Surrogate-model predictions

compound  method  remark  work of separation [J/m²]
hexagonal LiO(0001) with a tetragonal CoSn2(100) overlayer  ML-r²SCAN+rVV10  this method failed a lab check: work of separation  0.84